Within ML-r²SCAN with HSE06 band edges, Mg incorporated on the Cd sublattice (Mg$_{\mathrm{Cd}}$) in orthorhombic CdGeAsP (space group I2$_1$2$_1$2$_1$) (remark: further charges may be stable) is found to have a trap level E$_t$ − E$_v$ (0/-) of 1.52 eV.

Zr incorporated on the La sublattice (Zr$_{\mathrm{La}}$) in double perovskite La$_2$ZnPtO$_6$ was studied in ML-r²SCAN with HSE06 band edges (remark: further charges may be stable), where its trap level E$_t$ − E$_v$ (0/-) equals 2.54 eV.

Ga incorporated on the Sb sublattice (Ga$_{\mathrm{Sb}}$) in orthorhombic LiBaSb (space group Pnma) was studied in ML-r²SCAN (remark: further charges may be stable), where its trap level E$_t$ − E$_v$ (0/-) equals 0.48 eV.

Mg on Sr's site in SrMoO4 (space group I41/a) was studied in ML-r²SCAN with HSE06 band edges (remark: further charges may be stable), where its trap level E$_t$ − E$_v$ (0/-) equals 5.09 eV.

Within ML-DD-RSH-CAM, F incorporated on the Se sublattice (F$_{\mathrm{Se}}$) in monoclinic Cu$_2$CdSnSe$_2$S$_2$ (space group C2) (remark: further charges may be stable) is found to have a trap level E$_t$ − E$_v$ (0/-) of 1.31 eV.

Mn incorporated on the Hg sublattice (Mn$_{\mathrm{Hg}}$) in orthorhombic Cu$_2$HgSiS$_4$ (space group Pmn2$_1$) was studied in ML-r²SCAN with HSE06 band edges (remark: further charges may be stable), where its trap level E$_t$ − E$_v$ (0/-) equals 1.78 eV.

Within ML-HSE, Al on Ge's site in Hg2GeO4 (space group Fddd) (remark: further charges may be stable) is found to have a trap level E$_t$ − E$_v$ (0/-) of 0.58 eV.

In incorporated on the Si sublattice (In$_{\mathrm{Si}}$) in tetragonal AgCuCdSiTe$_4$ (space group I-4) was studied in ML-r²SCAN+rVV10 with HSE06 band edges (remark: further charges may be stable), where its trap level E$_t$ − E$_v$ (0/-) equals 0.03 eV.